Calculated results with some random noise added

Task: estimate the approximate HSE06 result for La on Hf's site next to Sr on Hf's site in monoclinic HfO2 (remark: the host may rearrange around La_Hf–Sr_Hf(0); the host may rearrange around Sr_Hf(0)).
Answer: complex binding energy for total charge 0 0.63 eV